# Learned estimates of DFT results (not calculations)

the Mo(100) [Im-3m]/SrHfO3(001) [Pnma] interface was studied in ML-r2SCAN+rVV10 with HSE06 band edges (remark: this method failed a lab check), where its n-type Schottky barrier height equals 1.5 eV.
Within ML-r2SCAN, neutral V_Ni in Ni3Pd2S2 (R-3m) (μ_Ni at the Ni-rich limit) is found to have a formation energy of 0.6 eV.
Within ML-r2SCAN+rVV10, Ta2Se/1L MoSSe (Se side down) is found to have an unrelaxed interfacial cleavage energy of 0.3 J/m2.
Within ML-r2SCAN+rVV10 with HSE06 band edges, the Cu3Au(100) [Pm-3m]/SrO(100) [Fm-3m] interface, fit 2 (remark: this method failed a lab check) is found to have an n-type Schottky barrier height of 1.8 eV.